Estimates, from a fitted model

For each compound: ML-estimated Debye temperature Θ_D [kelvin]; ML-estimated thermal conductivity [W m⁻¹ K⁻¹]; ML-estimated atomic volume Ω [Å³]
GeLuSi: 320, 22.3, 18.73
Ir0.36Rh0.54Sb0.84Se: 308, 5.5, 19.78
Cr0.83Fe0.17: 557, 11.8, 11.96
Rh2Tl: 220, 12.7, 16.14
Ag2Se4SnSr: 164, 0.494, 26.5
TiFe0.665Ni0.005Co0.495Sb: 393, 10.7, 16.66
Ag2BiO4Rh: 228, 2.01, 14.66
AsRu2: 330, 5.9, 14.13
GeW5N2 (I4/mcm): 356, 13.1, 12.52
tetragonal Al5NdNi (P4/mmm, #123): 479, 40.4, 17.96
Lu0.6Fe0.4S1.33: 262, 2.09, 21.7
Hf5Ti4: 263, 19.9, 20.3
CuPZr: 425, 10.6, 15.18
Cu2Se4SnSr: 218, 0.86, 25.1
LaOsRu: 172, 7.8, 19.36
Co6Mo6Nb: 432, 14.1, 13.33
tetragonal Cr2N2Sr (I4/mmm, #139): 443, 18.8, 13.28
Os2Rh15Se15: 271, 3.52, 16.95
Cu2OSi9: 510, 5.9, 16.88
Cd2V: 238, 15.0, 18.51
Nb3Pd7: 353, 44.4, 15.18
LiMoNb2: 316, 35.0, 16.47
CrRu2: 455, 25.4, 13.34
La0.39Eu0.61Pd3: 247, 18.4, 17.88
hexagonal CaSc2 (P6_3/mmc, #194): 304, 23.4, 29.9
CaAl2P2: 471, 9.3, 21.2
cubic Cl0.116Ir0.464Rh0.36Se2 (Pa-3, #205): 251, 2.36, 19.21
LiPtSi: 281, 24.6, 14.34
ZrAs0.7P0.7Se0.5: 385, 3.71, 18.83
DyNbTi: 215, 11.6, 21.8
P12Pt4Sr: 371, 7.2, 17.13
BaO4YZn: 398, 2.19, 14.69